Machine-learning estimates, not calculations

estimated r²SCAN+rVV10 predicts that CuZn(110) on Nb2C(01−11) (anti-CdI2 structure) (remark: this method has passed no lab check, and failed one on pairs that react) has a work of separation W_sep of 3 J/m².

estimated r²SCAN+rVV10 gives Fm-3m LuS(100) on F-43m ZnTe(100) (remark: this method failed a lab check: work of separation) a work of separation W_sep of 0.8 J/m².

estimated r²SCAN+rVV10 gives ScAlN2(010) (Pmc21) [wurtzite (10-10)] grown on Mg2Sn(110) (Fm-3m) a work of separation W_sep of 2.1 J/m².

estimated r²SCAN+rVV10 predicts that Fd-3m LaRu2(111) on Fd-3m YPt2(111) has a work of separation W_sep of 3.7 J/m².

estimated r²SCAN+rVV10 gives W5Si3(101) (W5Si3 type) with a Nb(110) overlayer (remark: this method has passed no lab check, and failed one on pairs that react) a work of separation W_sep of 4.4 J/m².

estimated r²SCAN+rVV10 gives VC(110) (rock salt type) with a La(001) overlayer (remark: this method has passed no lab check, and failed one on pairs that react) a work of separation W_sep of 3.6 J/m².

estimated r²SCAN+rVV10 predicts that Cu(100) (Fm-3m) grown on Ru5Si3(010) (Pbam) has a work of separation W_sep of 3.6 J/m².

estimated r²SCAN+rVV10 gives TaIr3(111) (Pm-3m) grown on SiO2(10-10) (P3221) (remark: this method failed a lab check: work of separation) a work of separation W_sep of 3.1 J/m².

estimated r²SCAN+rVV10 gives P63/mmc Hf(10-11) on Pnnm CrB4(001) a work of separation W_sep of 4.5 J/m².

estimated r²SCAN+rVV10 predicts that PtGe2(010) (Pnnm) grown on Gd2BiO2(103) (I4/mmm) has a work of separation W_sep of 1.2 J/m².

estimated r²SCAN+rVV10 gives FePt(100) (P4/mmm) grown on LaAlO3(01-12) (R-3c) (remark: this method failed a lab check: work of separation) a work of separation W_sep of 1.6 J/m².

estimated r²SCAN+rVV10 gives P6/mmm LaGa2(0001) on F-43m ZnS(110) (remark: this method failed a lab check: work of separation) a work of separation W_sep of 1.6 J/m².